# Learned estimates of DFT results for real and hypothetical materials

Compound, Space group, System, Method, Result
cesium scandium cadmium telluride CsScCdTe3, "Cmcm, No. 63", 300 K, ML-r2SCAN+rVV10, phonon thermal conductivity for a grain size of 100 nm 0.9 W/(m K)
sodium lead tin sulfide Na2PbSnS4, "Pmn21, No. 31", neutral lead vacancy, ML-r2SCAN+rVV10, change in net magnetic moment per vacancy 0.00 Bohr magnetons
MnB2O4, "P-1, No. 2", -, ML-r2SCAN+U, single-crystal elastic constant C12 108 GPa
TiTaVO6, P-421m, -, ML-r2SCAN meta-GGA, estimated E_g (with SOC) 0.6 eV